Machine-learning estimates, not calculations

## HfSiO4 (I41/amd), La_Hf substitution next to Lu on the Hf site
ML-estimated HSE06 results
pair binding energy (La_Hf(+1) + Lu_Hf(-1) → La_Hf–Lu_Hf(0)): 0.36 eV